Properties predicted by machine learning for materials that may not exist (not simulated directly).

When InNiSbF6 in P312 (calculated at 300 K) is calculated with ML-r2SCAN+U, the lattice thermal diffusivity is 0.40 mm²/s.
When GaCuBaP2 in Cccm (calculated at 300 K) is calculated with ML-DFT (r2SCAN), the lattice thermal diffusivity is 1.44 mm²/s.
When Cd5ZnBaTe3Se4 in I-42d (calculated at 300 K) is calculated with ML-r2SCAN+rVV10, the lattice thermal diffusivity is 0.64 mm²/s.
When HgBa3S4 in P-43m (calculated at 300 K) is calculated with ML-DFT (r2SCAN), the lattice thermal diffusivity is 1.15 mm²/s.
When YLaH2S2 in P-1 (calculated at 300 K) is calculated with ML-DFT (r2SCAN), the lattice thermal diffusivity is 4.2 mm²/s.
We ran ML-r2SCAN+rVV10 on Sr4S3Se in Pmmm (calculated at 300 K) and found that its lattice thermal diffusivity is 6.1 mm²/s.
When Ge2TeSe in P3m1 (calculated at 300 K) is calculated with ML-r2SCAN+rVV10, the lattice thermal diffusivity is 1.57 mm²/s.
When Ru2K4OI10 in I4/mmm (calculated at 300 K) is calculated with ML-r2SCAN+rVV10, the lattice thermal diffusivity is 0.341 mm²/s.
When VAgBeO4 in Pnma (calculated at 300 K) is calculated with ML-DFT (r2SCAN), the lattice thermal diffusivity is 0.73 mm²/s.
We ran ML-r2SCAN+U+rVV10 on Ni2Al5Ti3K6Cs4F40 in P-1 (calculated at 300 K) and found that its lattice thermal diffusivity is 0.362 mm²/s.
When NiSb2O6 in P-31m (at 300 K) is calculated with ML-r2SCAN+U, the lattice thermal diffusivity is 5.8 mm²/s.
We ran ML-DFT (r2SCAN) on TiRhYO5 in C2/c (calculated at 300 K) and found that its lattice thermal diffusivity is 1.70 mm²/s.